Machine-learning estimates, not calculations

crystal  space group  case  functional  result
4H-SiC  P63mc  Ga on C's site next to S on Si's site  ML-HSE06  pairing energy (> 0 is attractive) for Ga_{C} (q = -1) + S_{Si} (q = +2) -> (Ga_{C}–S_{Si}) (q = +1) 2.29 eV
polar orthorhombic HfO2  Pca21, #29  C atom occupying a Hf lattice site adjacent to a Na interstitial defect  surrogate HSE06  pairing energy (> 0 is attractive) for C_{Hf} (q = +2) + Na_{i} (q = +1) -> (C_{Hf}–Na_{i}) (q = +3) 0.77 eV
corundum (Al2O3)  -  F atom occupying an O lattice site adjacent to a Se atom occupying an O lattice site  estimated HSE06  pairing energy (> 0 is attractive) for F_{O} (q = +1) + Se_{O} (q = +3) -> (F_{O}–Se_{O}) (q = +4) -0.78 eV